Estimates for ideal, clean interfaces

PtIn2(111)/Nb3B4(001) interface
functional: ML-predicted r²SCAN+rVV10
work per unit area to separate the interface into two free surfaces: 2.7 J m-2

Fm-3m ErSb(100) on Pnma Ni3B(010)
functional: ML-predicted r²SCAN+rVV10
work per unit area to separate the interface into two free surfaces: 2.8 J m-2

V3Si(110)/TaAs(101) interface
functional: ML-predicted r²SCAN+rVV10
work per unit area to separate the interface into two free surfaces: 4.49 J m-2

VTc(100)/HfSiS(001) interface
functional: ML-predicted r²SCAN+rVV10
work per unit area to separate the interface into two free surfaces: 2.23 J m-2